ML-r2SCAN predicts that CuZrIn2 in P4/mmm has a ratio of bulk to shear moduli (K/G) of 1.76.

ML-r2SCAN gives BiIn2 in P4/mmm a ratio of bulk to shear moduli (K/G) of 5.22.

ML-r2SCAN gives tetragonal AlIr₅Nb₄ in P4/mmm, tetragonal a ratio of bulk to shear moduli (K/G) of 2.27.

ML-r2SCAN predicts that orthorhombic Ru₃NiZr₄ in Pmmm, orthorhombic has a ratio of bulk to shear moduli (K/G) of 2.37.

ML-r2SCAN predicts that orthorhombic Ir₆Cr₅Si in Immm, orthorhombic has a ratio of bulk to shear moduli (K/G) of 1.76.

ML-r2SCAN gives orthorhombic NbHf₄Y₃Ge₆B₂ in C222₁, orthorhombic a ratio of bulk to shear moduli (K/G) of 1.44.

ML-r2SCAN predicts that rhombohedral Hf₄ZrSe₈ in R3̄m, rhombohedral has a ratio of bulk to shear moduli (K/G) of 1.46.

ML-r2SCAN gives Li2Y2AlCuSe6 in P-1 a ratio of bulk to shear moduli (K/G) of 1.74.

ML-r2SCAN predicts that orthorhombic Zn₅Mg₅Ca₂ in Pmmm, orthorhombic has a ratio of bulk to shear moduli (K/G) of 1.47.

ML-r2SCAN+U predicts that orthorhombic CoEuO₃ in Imma, orthorhombic has a ratio of bulk to shear moduli (K/G) of 2.24.

ML-r2SCAN gives cubic InHf₆Y₁₂ in Im3̄, cubic a ratio of bulk to shear moduli (K/G) of 1.78.

ML-r2SCAN predicts that orthorhombic GeCrO₄ in Cmmm, orthorhombic has a ratio of bulk to shear moduli (K/G) of 1.89.

ML-r2SCAN gives orthorhombic Rh₄La₂Ge₃Si in Cmc2₁, orthorhombic a ratio of bulk to shear moduli (K/G) of 2.54.

ML-r2SCAN predicts that tetragonal Os₄Sc₅Si in I4/mcm, tetragonal has a ratio of bulk to shear moduli (K/G) of 2.26.

ML-r2SCAN+rVV10 gives trigonal Rb₂Cu₂Se₃S₂ in P3̄m1, trigonal a ratio of bulk to shear moduli (K/G) of 2.25.

ML-r2SCAN gives triclinic Hf₄O₅As₂ in P1, triclinic a ratio of bulk to shear moduli (K/G) of 2.10.